Estimated by a model fitted to DFT

## monoclinic ZrO2 [P21/c], Ge on Zr's site next to interstitial Be
ML-estimated HSE results
binding energy E$_{b}$ (Ge$_\text{Zr}$ (q = -2) + Be$_\text{i}$ (q = 0) ⇌ (Ge$_\text{Zr}$–Be$_\text{i}$) (q = -2), positive if bound): 0.74 eV

## 2H-MoS2 [P63/mmc], Cl on S's site next to O on S's site
ML-HSE results
binding energy E$_{b}$ (neutral pair from neutral constituents, positive if bound): 0.17 eV

## beta-Si3N4 [P63/m], P on N's site next to interstitial O
estimated HSE results
remark: shallow levels aren't counted
charge-state transition level (+/0) referenced to the VBM: 1.13 eV

## 4H-silicon carbide, vanadium at an interstitial site next to S incorporated on the Si sublattice
ML-estimated HSE results
binding energy E$_{b}$ (S$_\text{Si}$ (q = +2) + vanadium$_\text{i}$ (q = +2) ⇌ (S$_\text{Si}$–vanadium$_\text{i}$) (q = +4), positive if bound): -1.59 eV

## 2H-WS2 [P63/mmc], Ga on W's site next to Nb on W's site
ML-predicted HSE results
remark: shallow levels aren't counted
charge-state transition level (-/2-) referenced to the VBM: 0.72 eV

## wurtzite gallium nitride, Se–Mo complex (Se$_\text{N}$–Mo$_\text{Ga}$)
ML-predicted HSE results
remark: shallow levels aren't counted
charge-state transition level (2+/+) referenced to the VBM: 1.83 eV

## zinc-blende GaAs [F-43m], Na on Ga's site next to Sc on Ga's site
estimated HSE results
binding energy E$_{b}$ (Na$_\text{Ga}$ (q = -2) + Sc$_\text{Ga}$ (q = 0) ⇌ (Na$_\text{Ga}$–Sc$_\text{Ga}$) (q = -2), positive if bound): -0.02 eV

## sapphire (alumina), O–Ta complex (O$_\text{i}$–Ta$_\text{Al}$)
ML-predicted HSE results
remark: shallow levels aren't counted
charge-state transition level (2-/4-) referenced to the VBM: 7.97 eV

## zinc-blende InP [F-43m], Se on P's site next to interstitial F
ML-estimated HSE results
binding energy E$_{b}$ (Se$_\text{P}$ (q = +1) + F$_\text{i}$ (q = -1) ⇌ (Se$_\text{P}$–F$_\text{i}$) (q = 0), positive if bound): 0.43 eV

## HfO2 [Pca21], Si on Hf's site next to interstitial vanadium (V, which isn't a vacancy)
ML-HSE results
binding energy E$_{b}$ (Si$_\text{Hf}$ (q = +1) + vanadium$_\text{i}$ (q = +3) ⇌ (Si$_\text{Hf}$–vanadium$_\text{i}$) (q = +4), positive if bound): 0.91 eV

## magnesium oxide (MgO) [Fm$\bar{3}$m], vacancy-assisted diffusion of substitutional Lu on Mg sites, rock-salt, -1 charge state
ML-HSE results
migration barrier: 3.03 eV

## HfZrO4 [Pc], Be on Hf's site next to Sb on Zr's site, an ordered alloy
ML-estimated HSE results
binding energy E$_{b}$ (Be$_\text{Hf}$ (q = -2) + Sb$_\text{Zr}$ (q = +1) ⇌ (Be$_\text{Hf}$–Sb$_\text{Zr}$) (q = -1), positive if bound): 0.7 eV